Machine-learning estimates, not calculations

According to ML-predicted r²SCAN+rVV10, the cubic Li2AgSb(110)/cubic RuTe2(110) interface has a work of separation of 1.2 J/m².